compound; symmetry; system; theory; remark; result
Pt with In in solid solution (550 K); -; -; ML-r²SCAN; -; ΔG_seg at grain boundaries -0.2 eV
a-Si0.85Sn0.15O0.545N0.97; -; -; ML-r²SCAN; a learned potential made the glass; static dielectric constant 9
PdAl3; Imm2; (101) surface; ML-r²SCAN; -; E_surf 1.1 J/m²
Li7O6Sb; R3; Ni substitutional on Li; ML-r2SCAN with HSE06 band edges; further charges may be stable; acceptor ionization energy (0/1-) 4.8 eV
1L MoTe2 in contact with HfTe2; -; -; ML-r2SCAN+rVV10 with HSE06 band edges; this method failed a lab check; Schottky barrier Φ_n 1.1 eV
MgHg3Te4; P-43m; F on Te's site; ML-r2SCAN+rVV10 with HSE06 band edges; further charges may be stable; E(1+/0) - E_VBM 0.7 eV
AcHfLiS4; Imma; -; ML-HSE06; -; estimated electronic band gap 2.1 eV
C14H12BrF3O2; P21; -; ML-r2SCAN+rVV10; -; electron band mass 7 m0
ScP on H-terminated diamond(111); -; -; ML-r2SCAN with HSE06 band edges; this method failed a lab check; Schottky barrier Φ_n 4.3 eV
film of Nb3Ir on InAlP2(001); -; -; ML-r²SCAN; -; interface energy E_int 0.5 J/m²
film of YGa2 on Si(001), with Ge segregation; -; -; ML-r2SCAN with HSE06 band edges; this method failed a lab check; Schottky barrier Φ_n 0.2 eV
amorphous Te79Ta21 oxide; -; -; ML-r2SCAN+rVV10; a learned potential made the glass; formation energy E_f -1.5 eV atom⁻¹